Estimates, from a fitted model

Columns: ML-estimated Debye temperature Θ_D [K]; ML-estimated volume per atom [Å³]
Er2Co2N 306 15.70
TaFe3SiBi3As 228 19.00
SeGe2 239 22.9
Hf0.24Nb0.76 215 18.92
BaP3Pt 300 21.4
Zn2.97Nd0.03Sb2 205 23.7
Al2LaBr9 130 34.1
Cu2.93Ag0.07BiSe4 196 23.1
NaBe2As2 347 17.26
SrCu2SnS2Se2 245 23.5
Sn2Mo (space group I4/mmm) 331 20.4
SZnSi 399 19.73
Pt2Ir3Pr 280 17.42
cubic PdDy4Cl (space group F-43m) 185 26.4
Si7Pt 457 16.74
Mg0.29Sn0.71S0.4Te0.6 201 27.8
hexagonal TiSbAu (space group P-6m2) 226 20.0
Ir2LaB2C 353 13.13
RuLuC2 424 12.10
Y3As4 311 22.9
RbP2Ru2 268 21.2
MgNi3C0.92B0.08 310 10.89
Hf8Ge (space group I4/mmm) 231 21.3
LiRb3O3 208 20.2